Approximate values from a learned model

## TiIn12As4Rh7 (P4/nmm)
ML-r²SCAN results
ΔHf: -0.4 eV atom⁻¹

## tetragonal TaO₂(110) contact to rhombohedral Sr₂NI(0001)
ML-r2SCAN+rVV10 with HSE06 band edges results
remark: this method failed a lab check
φBn: 0.7 eV

## AlMnPt (P4/nmm), (001)-oriented surface
ML-r²SCAN results
surface energy per unit area: 1.4 J m⁻²

## InO₄P (C2/m)
ML-r2SCAN+rVV10 results
electron effective mass m*: 0.4 m₀